Formula	Space group	Functional	Hole mass (in the ab plane) [m_e]
MgTl2SiSe4	I-42m, no. 121	ML-r2SCAN+rVV10	0.43
InSr2NaF6	R3, no. 146	ML-r2SCAN+rVV10	6.6
HgBeTeS	R3m, no. 160	ML-DFT-r2SCAN	0.300
SrCu2I4	P-42m, no. 111	ML-r2SCAN+rVV10	1.72
GaP3H4F16	P63/mmc, no. 194	ML-r2SCAN+rVV10	14.0
AgSr3Be3B3O9F4	R3m, no. 160	ML-DFT-r2SCAN	7.2
Na2La2As2O	I4/mmm	ML-DFT-r2SCAN	0.45
MgRbBr3	P63/mmc, no. 194	ML-r2SCAN+rVV10	1.45
CaPdOS	P63mc	ML-DFT-r2SCAN	1.80
CrGaO2	P63/m	ML-DFT-r2SCAN	7.8
RuLiFrF6	P312, no. 149	ML-DFT-r2SCAN	27.5
SnLi2Cl4	P42/n, no. 86	ML-DFT-r2SCAN	2.83
Li2PbSiSe4	I-42m	ML-DFT-r2SCAN	0.57
GdH3Se3	P63/mmc, no. 194	ML-DFT-r2SCAN	0.75
Ba2H3Cl	P-3m1, no. 164	ML-DFT-r2SCAN	0.33
Ra3OS2	P-3m1, no. 164	ML-r2SCAN+rVV10	1.52